ML-r²SCAN gives orthorhombic Ba₃Ge₃SeSn (Fmm2) a G of 19 GPa.

an ML model of a dielectric-dependent hybrid+SOC gives SrHf0.75Ti0.25O3/Ba0.5Ca0.5Zr0.25Hf0.75O3 on Ba0.5Pb0.5Hf0.5Ti0.5O3(001) (remark: this method failed a lab check) a valence band discontinuity ΔE_v (positive if higher in SrHf₀.₇₅Ti₀.₂₅O₃) of 0.2 eV.

ML-HSE06+SOC predicts that the Cd₀.₆₈₇₅Zn₀.₃₁₂₅Se/In₀.₆₈₇₅Al₀.₃₁₂₅As₀.₈₁₂₅Sb₀.₁₈₇₅ heterojunction, strained to InP (001) (remark: this method failed a lab check) has a valence band discontinuity ΔE_v (positive if higher in Zn₀.₃₁₂₅Cd₀.₆₈₇₅Se) of -1.0 eV.

ML-r²SCAN gives BaNiAs2O7 (P21/c) a ΔE_f of -1.8 eV/atom.

ML-r2SCAN with HSE06 band edges gives a missing Au atom (v_Au) in orthorhombic Au₂BaSe₂ (Pnma) (in the growth that favours it most) (remark: further charges may be stable) a defect formation energy at mid-gap of -0.1 eV.

ML-HSE06 predicts that orthorhombic BaNd₂NiO₅ (Immm) has a high-frequency dielectric constant ε_∞ of 4.2.

ML-r²SCAN predicts that the hexagonal titanium monophosphide(101̄2) surface (P6₃/mmc) has a surface energy σ of 1.7 J/m^2.

ML-r2SCAN with hybrid band edges gives amorphous Hf0.6Dy0.4O1.8 on AlGaAs2 (remark: a learned potential made the glass; this method failed a lab check; 4f levels left out) an electron tunneling barrier of 1.3 eV.

ML-r²SCAN predicts that monoclinic MgN₆Sc₂Ta₃ (C2/m) has a Drude plasma frequency of 4.1 eV.

ML-r²SCAN predicts that the crystalline Ag₃Ir/ZrO₂ interface (remark: a learned potential made the glass; this method failed a lab check) has an effective work function of 4.4 eV.

ML-r²SCAN predicts that a dilute Zr solute in Pd (Fm-3m) has a dissolution energy from the elemental solute of -3.7 eV.

ML-r²SCAN predicts that hexagonal magnesium diboride (P6/mmm) has a predicted band gap of 0.0 eV.